Surrogate-model predictions

crystal; space group; case; functional; remark; result
SiC; -; Ca_Si bound to a nearest-neighbour Si vacancy with charge +2, 3C; surrogate r2SCAN; -; migration enthalpy 5.3 eV
monoclinic HfO2; -; nearest-neighbour pair of the Fe-on-Hf substitution and Sc substituting for Hf; ML-predicted HSE06; shallow levels aren't counted; transition level above valence band (-1/-2) 1.41 eV
wurtzite GaN; -; Hf_Ga-Ga_i complex; ML-estimated HSE06; -; pair binding energy (Hf_Ga(+1) + Ga_i(+1) → Hf_Ga–Ga_i(+2)) -0.09 eV
Hf0.5Zr0.5O2 in hafnia's polar orthorhombic form, with Hf and Zr in alternate (001) planes; -; first-neighbour pair formed by the Ta-on-Zr substitution and a single In atom replacing Zr; ML-HSE06; shallow levels aren't counted; ε(-2/-4) − E_V 5.34 eV
α-quartz SiO2; P3221; Al_Si substitutional defect next to the K-on-Si substitution; surrogate HSE06; -; binding energy (positive if they attract) (Al_Si(0) + K_Si(+1) → Al_Si–K_Si(+1)) 1.69 eV
diamond-cubic Ge; Fd-3m; extra, interstitial H atom paired with a Li interstitial; estimated HSE06; -; energy lowering upon pairing, H_i(-1) + Li_i(+1) → H_i–Li_i(0) 0.92 eV
zinc-blende GaAs; -; 1NN complex of Se on the As sublattice with one Sc atom in place of a host Ga atom; estimated HSE06; -; Fermi-level-dependent binding energy at the valence band's top 0.18 eV
monoclinic ZrO2; -; Fe_i defect directly beside a single Zr vacancy; estimated HSE06; shallow levels aren't counted; -1/-2 level, VBM-referenced 2.27 eV
InGaZnO4; P2/m; Re_In substitutional defect as a nearest neighbour of Li on the Zn sublattice, an ordered alloy; surrogate HSE06; -; energy released by the reaction Li_Zn(-1) + Re_In(+1) → Li_Zn–Re_In(0) 0.41 eV
bixbyite In2O3; Ia-3; Al_In-Ca_In complex; ML-predicted HSE06; shallow levels aren't counted; thermodynamic +2/+1 level above the valence band 0.13 eV